Task: estimate the ML-r2SCAN+rVV10 with HSE06 band edges result for the CaGe<sub>2</sub>O<sub>5</sub>(010)/Ag<sub>3</sub>PO<sub>4</sub>(100) heterojunction.
Answer: electron barrier from Ag<sub>3</sub>PO<sub>4</sub> into CaGe<sub>2</sub>O<sub>5</sub> 1.47 eV